Task: estimate the ML-r2SCAN+rVV10 with HSE06 band edges result for LaPb$_{3}$(100) deposited on 4H SiC(11$\bar{2}$0) (remark: this method failed a lab check).
Answer: Schottky barrier height for electrons 1.85 eV

Q: What does ML-r2SCAN+rVV10 with HSE06 band edges give for Al(111) deposited on Ba$_{2}$ZnBi$_{2}$(110) (remark: this method failed a lab check)?
A: The Schottky barrier height for electrons is 0.26 eV.

Task: estimate the ML-r2SCAN+rVV10 with HSE06 band edges result for tetragonal YSi$_{2}$(001) deposited on MgAs$_{4}$(100), fit 2 (remark: this method failed a lab check).
Answer: Schottky barrier height for electrons 0.89 eV

Task: estimate the ML-r2SCAN+rVV10 with HSE06 band edges result for YZn(110) deposited on Y$_{2}$O$_{3}$(110) (remark: this method failed a lab check).
Answer: Schottky barrier height for electrons 0.99 eV

Q: What does ML-r2SCAN+rVV10 with HSE06 band edges give for AuSn(0001) deposited on Ag$_{2}$BaSnS$_{4}$(010) (remark: this method failed a lab check)?
A: The Schottky barrier height for electrons is 0.89 eV.

Task: estimate the ML-r2SCAN+rVV10 with HSE06 band edges result for FeNi(100) deposited on CuCrO$_{2}$(01$\bar{1}$2) (remark: this method failed a lab check).
Answer: Schottky barrier height for electrons 1.49 eV

Task: estimate the ML-r2SCAN+rVV10 with HSE06 band edges result for MoB$_{2}$(10$\bar{1}$4) deposited on rhombohedral LaAlO$_{3}$(0001), fit 3 (remark: this method failed a lab check).
Answer: Schottky barrier height for electrons 1.21 eV

Q: What does ML-r2SCAN+rVV10 with HSE06 band edges give for P4/mmm TiAl(101) on C2/c Y2MoO6(110) (remark: this method failed a lab check)?
A: The Schottky barrier height for electrons is 0.33 eV.

Q: What does ML-r2SCAN+rVV10 with HSE06 band edges give for tetragonal MoO$_{2}$(100) deposited on Gd$_{2}$O$_{3}$(110) (remark: this method failed a lab check; 4f levels left out)?
A: The Schottky barrier height for electrons is 2.70 eV.

Task: estimate the ML-r2SCAN+rVV10 with HSE06 band edges result for TaSb$_{2}$(10$\bar{1}$) deposited on rhombohedral LaAlO$_{3}$(01$\bar{1}$2), fit 3 (remark: this method failed a lab check).
Answer: Schottky barrier height for electrons 2.41 eV

Q: What does ML-r2SCAN+rVV10 with HSE06 band edges give for P63/mmc Pr(0001) on I-42d ZnGeAs2(100) (remark: this method failed a lab check; 4f levels left out)?
A: The Schottky barrier height for electrons is 0.47 eV.

Task: estimate the ML-r2SCAN+rVV10 with HSE06 band edges result for MoSi$_{2}$(110) deposited on RaF$_{2}$(111) (remark: this method failed a lab check).
Answer: Schottky barrier height for electrons 2.25 eV

Task: estimate the ML-r2SCAN+rVV10 with HSE06 band edges result for Ag$_{3}$Sn(100) deposited on DyCl$_{3}$(010), fit 2 (remark: this method failed a lab check; 4f levels left out).
Answer: Schottky barrier height for electrons 0.58 eV

Task: estimate the ML-r2SCAN+rVV10 with HSE06 band edges result for Mo$_{5}$Si$_{3}$(100) deposited on InAs(110) (remark: this method failed a lab check).
Answer: Schottky barrier height for electrons -0.30 eV

Q: What does ML-r2SCAN+rVV10 with HSE06 band edges give for TaN(10$\bar{1}$0) (P$\bar{6}$m2) deposited on NaErS$_{2}$(10$\bar{1}$4), fit 2 (remark: this method failed a lab check; 4f levels left out)?
A: The Schottky barrier height for electrons is 1.97 eV.

Q: What does ML-r2SCAN+rVV10 with HSE06 band edges give for P-6m2 LiPd(10-11) on F-43m AlSb(111)B, fit 2 (remark: this method failed a lab check)?
A: The Schottky barrier height for electrons is 0.95 eV.